Estimates from a network trained on simulations for known or invented materials (not calculations):

ML-r2SCAN run on Mo2N on a ZnS(110) substrate finished: γ_int = 1.3 J/m2
ML-r2SCAN+rVV10 run on barium thioaluminate (BaAl2S4) in I422, Al and Ba on each other's sites, charge: 0 finished: total energy change on exchanging the positions of two nearby atoms = 4.9 eV
ML-r2SCAN run on O11Te2V2 in C2/c, T/K = 300 finished: kL (no isotope scattering) = 6 W/(m·K)
ML-r2SCAN+rVV10 run on F8InSb in P2_1/m (remark: without LO-TO splitting) finished: highest optical phonon frequency at Γ = 730 cm^-1